Predictions of a model fitted to DFT for materials that may not exist.

ML-r²SCAN run on Ti5Mn4Al in P4/mmm finished: estimated band gap = 0.00 eV
ML-r²SCAN run on Ca6MgGa5 in Cmmm finished: estimated band gap = 0.00 eV
ML-r²SCAN run on TbNi4P2 in P42/mnm (remark: 4f levels left out) finished: estimated band gap = 0.00 eV
ML-r²SCAN run on Lu2VPd9 in P4/mmm finished: estimated band gap = 0.00 eV
ML-r²SCAN run on La2CuSiSe in Cmm2 finished: estimated band gap = 0.00 eV
ML-r²SCAN run on La6PtZn5 in Cmmm finished: estimated band gap = 0.00 eV
ML-r²SCAN run on FrPaO6 in R-3 finished: estimated band gap = 2.48 eV
ML-r²SCAN run on CaTiBi12B2Ir2Rh3 in P21/m finished: estimated band gap = 0.00 eV